Values estimated by a neural network:

With an ML model of a dielectric-dependent hybrid with spin–orbit coupling, we obtain for the strontium stannate/calcium stannate heterojunction grown on GdScO3(001) (remark: this method failed a lab check) a band offset VBM(SrSnO3) − VBM(CaSnO3) of 0.06 eV. Calculations on the point defect Nb_Ti in β-Ba2TiO4 with ML-HSE06 hybrid DFT (remark: further charges may be stable) yield a transition level ε(-/0) measured from the VBM of 4.81 eV. With ML-DFT (PBEsol), we obtain for the (21-30) surface plane of hexagonal Nb4BP3 (#194) an E_surf of 2.60 J m⁻². Calculations on the (100) surface of Y2Pd3Cd (Pnma) with ML-r2SCAN meta-GGA yield a workfunction of 3.45 eV. Calculations on tetragonal Rb3ZnF5 (#136) with ML-r2SCAN meta-GGA yield an effective mass of a hole (m*h) of 5.9 m_e. Calculations on a ScIr contact to silicon(001), with Ir segregation with ML-r2SCAN meta-GGA yield an interfacial energy γ of 0.27 J m⁻². With ML-r2SCAN meta-GGA, we obtain for the point defect V_O^{0} in tetragonal Mg2Nb5O9 (#123) (O-rich limit) a defect formation enthalpy ΔHf of 5.64 eV. With ML-r2SCAN meta-GGA, we obtain for the (111) surface plane of tetragonal Sr2YNiPO3 (#129) a workfunction of 2.63 eV. Calculations on a La2Ni3 contact to In2AsP(110) with ML-r2SCAN with HSE06 band edges (remark: this method failed a lab check) yield a ΦBn of -0.16 eV. Calculations on AgNbO3/Ba0.5Ca0.5ZrO3 on SrZrO3(001) with an ML model of a dielectric-dependent hybrid with spin–orbit coupling (remark: this method failed a lab check) yield a band offset CBM(Ba0.5Ca0.5ZrO3) − CBM(AgNbO3) of 2.19 eV. With ML-HSE06 hybrid DFT, we obtain for orthorhombic Li3TaSb8O16 (#21) an estimated band gap Eg of 3.36 eV. With ML-r2SCAN+rVV10 with HSE06 band edges, we obtain for tetragonal copper aluminum disulfide (101) covered by cubic barium telluride (100) a band offset VBM(BaTe) − VBM(CuAlS2) of 0.44 eV. Calculations on the point defect Rb_Ra in fluorite-type RaF2 (in the growth limit that most favours this defect) with ML-r2SCAN with HSE06 band edges (remark: further charges may be stable) yield a midgap formation energy of -1.32 eV. Calculations on amorphous Si59Na41 oxide with ML-r2SCAN+rVV10 (remark: a learned potential made the glass) yield an E-modulus of 50.3 GPa. Calculations on melt-quenched amorphous Si-La-O-N (cation ratio Si:La = 75:25, N/(N+O) = 0.27) with an ML model of a learned potential yield a mass density ρm of 3.68 g/cm3. Calculations on crystalline Lu3HfN4/hafnium silicate with ML-r2SCAN meta-GGA (remark: a learned potential made the glass; this method failed a lab check) yield an effective work function (EWF) of 4.05 eV. Calculations on the (10-2) surface of TaTeI3 (P21) with ML-r2SCAN+rVV10 yield a valence band maximum below the vacuum level of 5.66 eV. With an ML model of a learned potential, we obtain for melt-quenched amorphous Ge–As–Se–S (3 at.% Ge, 39 at.% As, 45 at.% Se and 13 at.% S) a mass density ρm of 3.97 g/cm3. Calculations on monoclinic CsCeZnSe2S (#14) with ML-HSE06 hybrid DFT yield an estimated band gap Eg of 3.16 eV. With ML-r2SCAN with HSE06 band edges, we obtain for a dizirconium silicide contact to 3C-SiC(001) (remark: this method failed a lab check) a ΦBn of 0.46 eV. With ML-r2SCAN meta-GGA, we obtain for a europium disilicide contact to In2AsP(110) an interfacial energy γ of -0.20 J m⁻². Calculations on hexagonal PdH (#194) with ML-r2SCAN meta-GGA yield a bulk modulus B of 173 GPa. With ML-r2SCAN+rVV10 with HSE06 band edges, we obtain for the calcium molybdate (112)/titanium nitride (001) interface a ΦBn of 0.34 eV. With ML-r2SCAN+rVV10 with HSE06 band edges, we obtain for monolayer BiOI on AuAl2(111) (remark: this method failed a lab check) a ΦBn of -0.55 eV.